zinc tungsten oxide (ZnW₆O₁₂) [R3̄] by ML-r²SCAN → ΔEf -1.97 eV per atom